Estimated by a model fitted to DFT

Compound & Space group & System & Method & Remark & Result \\
\hline
θ-Al2O3 & - & nearest-neighbour pair of Lu on the Al sublattice and the Mn interstitial & ML-HSE06 & shallow levels aren't counted & +2/+1 charge-state transition energy above the VBM 2.75 eV \\
bulk hexagonal BN & - & interstitial Cu next to interstitial H & estimated HSE06 & - & binding energy for Cu_i(+1) + H_i(+1) → Cu_i–H_i(+2) -0.82 eV \\
wurtzite AlN & - & O at an interstitial site with the H interstitial as its nearest neighbour & estimated HSE06 & - & binding energy for H_i(-1) + O_i(-2) → H_i–O_i(-3) -0.67 eV \\
A-La2O3 & - & nearest-neighbor pair of a Cl atom at an interstitial site and a C_O substitution & ML-predicted HSE06 & - & binding energy of the complex formed via C_O(+4) + Cl_i(+1) → C_O–Cl_i(+5) 1.67 eV \\
3C-SiC & F-43m & Be_C-Sc_C pair & ML-estimated HSE06 & - & Fermi-level-dependent binding energy at the conduction band's bottom 0.05 eV \\
α-quartz SiO2 & - & C on the O sublattice in the first coordination shell of a single Li atom replacing Si & surrogate HSE06 & - & association energy for C_O(0) + Li_Si(-3) → C_O–Li_Si(-3) 0.01 eV \\
zinc-blende GaAs & - & substitutional In on the Ga sublattice beside a Ba_Ga substitution & surrogate HSE06 & shallow levels aren't counted & charge transition level (0/-1) below the conduction band minimum 0.98 eV \\
HfZrO4 & Pc & first-neighbour pair formed by Ga occupying one Hf site and Fe at an interstitial site, an ordered alloy & ML-predicted HSE06 & - & energy released by the reaction Ga_Hf(-1) + Fe_i(+4) → Ga_Hf–Fe_i(+3) 1.7 eV \\
c-Si & - & Ag substituting for Si with one Ga atom in place of a host Si atom as its nearest neighbour & ML-HSE06 & - & pair binding energy at total charge 0 1.16 eV \\
Sc2O3 & Ia-3 & interstitially diffusing Sb with charge +3, bixbyite & estimated HSE06 & - & long-range migration barrier 1.78 eV \\
C & Fd-3m & Ag at a C site paired with a missing C atom & estimated HSE06 & shallow levels aren't counted & 0/-1 charge-state transition energy above the VBM 1.69 eV \\
crystalline InGaZnO4, with Ga and Zn ordered in rows & - & complex of Ga substituting for In and an extra, interstitial Ga atom & surrogate HSE06 & - & binding energy, neutral complex from neutral partners 0.73 eV \\